Surrogate-model predictions

{"compound": "I4/mmm VNi3(001) on P-31m CdAs2O6(10-12)", "method": "ML-r²SCAN+rVV10", "remark": "this method failed a lab check: work of separation", "work of separation W_sep [J/m^2]": 3.38}
{"compound": "Sb(0001)/diamond-structured C(001) interface", "method": "ML-r²SCAN+rVV10", "remark": "this method failed its lab check", "work of separation W_sep [J/m^2]": 0.6}
{"compound": "Be(10-10) on a CaCN2(01-12) substrate", "method": "ML-r²SCAN+rVV10", "remark": "this method failed a lab check: work of separation", "work of separation W_sep [J/m^2]": 1.16}
{"compound": "CrB4(100) on a MgBr2(0001) substrate", "method": "ML-r²SCAN+rVV10", "remark": "this method failed a lab check: work of separation", "work of separation W_sep [J/m^2]": 0.67}
{"compound": "ScPt(110) on a fcc Co(111) substrate", "method": "ML-r²SCAN+rVV10", "work of separation W_sep [J/m^2]": 3.29}
{"compound": "NbSi2(0001) on a PrMg2(111) substrate", "method": "ML-r²SCAN+rVV10", "work of separation W_sep [J/m^2]": 2.59}
{"compound": "Pd(100) on a CaHI(001) substrate", "method": "ML-r²SCAN+rVV10", "remark": "this method failed a lab check: work of separation", "work of separation W_sep [J/m^2]": 0.83}
{"compound": "Ta3S2(010) on a ThTe(110) substrate", "method": "ML-r²SCAN+rVV10", "work of separation W_sep [J/m^2]": 1.29}